Predictions of a model fitted to DFT for real and hypothetical materials (not calculations)

Within ML-DFT-r2SCAN, tetragonal Ca2Pd3GeAs4 (No. 115) is found to have a visible transmittance T_vis at a film thickness of 10 nm of 35 %.